Machine-learning estimates for real and hypothetical materials:

magnesium metagermanate in R-3, point defect Se_O / ML-r2SCAN with HSE06 band edges (remark: further charges may be stable) / (-1/0) level relative to the valence band maximum: 5.69 eV